Properties predicted by machine learning for possibly hypothetical materials.

Compound  Symmetry  Case  Functional  Remark  Result
monoclinic calcium carbonate (CaCO3)  #14  -  ML-HSE06  -  optical dielectric constant 2.62
monoclinic RhAgSeS  #9  (010) facet, from the bulk band edges  ML-r²SCAN  -  VBM depth below vacuum 5.57 eV
triclinic AlLa2Se5  #1  -  ML-DD-r2SCANH with spin-orbit coupling  -  predicted band gap Eg 1.40 eV
BiScTe3  R3m  Mg on Sc's site, in the growth that favours it most  ML-r2SCAN+rVV10 with HSE06 band edges  further charges may be stable  E_form (EF at midgap) -0.24 eV
K0.5Ag0.5NbO3/SrHfO3 on PbSnO3(001)  -  -  an ML model of a dielectric-dependent hybrid + SOC  this method failed a lab check  valence-band offset (K0.5Ag0.5NbO3 minus SrHfO3) 0.85 eV
CdGeN2  I-42d  C on N's site  ML-r2SCAN with HSE06 band edges  further charges may be stable  charge-state transition level (0/-1) referenced to the VBM 1.46 eV
a-NbO1.82N0.45/Ga2AsSb  -  -  ML-r2SCAN with hybrid band edges  a learned potential made the glass; this method failed a lab check  conduction band discontinuity (Nb1O1.82N0.45 relative to Ga2AsSb) 0.71 eV
tetragonal Zn2Cu2Pt5LiH2  #123  -  ML-GGA-PBEsol  -  ΔEf -0.33 eV/atom
tetragonal PbTi9Ta2Se4  #129  -  ML-r²SCAN  -  ωp 2.57 eV
amorphous titanium-calcium (69 at.% Ti and 31 at.% Ca)  -  -  ML-r²SCAN  a learned potential made the glass  density 3.04 g cm⁻³
cubic chromium nitride (CrN)  #225  evaluated at temperature T = 300 K  ML-r²SCAN  -  lattice thermal conductivity κ_pure of isotopically pure material 102 W/m-K
tetragonal GaZn2Rh3  #123  -  ML-r²SCAN  -  ωp 6.13 eV